Rough figures, taken from calculations and perturbed at random.

According to approximate r²SCAN, the Em along [0 0 1] for interstitial vanadium diffusion in rutile tin dioxide (q = +4, unpaired electrons: 1) equals about 0.6 eV.
Applied to Ti migration by the interstitial mechanism in Y3Al5O12 (Ia-3d, garnet, charge +2, unpaired electrons: 2), approximate r²SCAN gives the Em (3D) as about 0.66 eV.
This section concerns Coᵢ diffusion in orthorhombic disilicon dinitride oxide (q = 0, unpaired electrons: 1), whose Em along [0 0 1] in approximate HSE is 0.14 eV.
For Sᵢ diffusion in rhombohedral yttrium oxyfluoride (q = -2) (remark: In r2SCAN a form with the displaced host atom further from the guest, or the host further rearranged, lies up to 0.2 eV below the lowest compact form), the 2D migration barrier in the (0 0 1) plane expected from approximate HSE is 1.1 eV.
If you need the Em (3D) for Ptᵢ diffusion in corundum alumina (q = 0) (remark: r2SCAN's barrier changed by +0.32 eV from the smaller supercell to the larger, so it may not be converged in the cell's size), approximate r²SCAN gives about 1.0 eV.
The approximate r²SCAN value of the Em (3D) for F migration by the interstitial mechanism in Ag (Fm-3m, fcc) is 0.0 eV.
For Agᵢ diffusion in zinc-blende ZnTe (q = +1), the approximate r²SCAN Em (3D) is about 0.07 eV.
For Geᵢ diffusion in zinc-blende indium phosphide (q = +2), approximate HSE gives the Em (3D) as about 1.53 eV.
Next is diffusion of Zn-site Sn via Zn vacancies in zinc-blende ZnS (q = 0), where approximate r²SCAN puts the Em (3D) at about 1.04 eV.
Next is Al migration by the interstitial mechanism in C (Fd-3m, diamond-cubic, charge +3), where approximate HSE puts the Em (3D) at about 1.92 eV.
Approximate HSE | Tiᵢ diffusion in monoclinic hafnium oxide (q = +2) (remark: If the spin changes on the way, to 2 unpaired electrons, the barrier in r2SCAN could be as low as 2.66 eV; If the spin changes on the way, to 2 unpaired electrons, the barrier in HSE06 could be as low as 2.61 eV) | Em along [1 0 1] | about 3.17 eV
For Auᵢ diffusion in 4H-silicon carbide (q = -1), the 2D migration barrier in the (0 0 1) plane expected from approximate r²SCAN is 2.2 eV.
With exchange and correlation described by approximate HSE, the Em (3D) for Clᵢ diffusion in zinc-blende boron arsenide (q = +1) is about 1.4 eV.
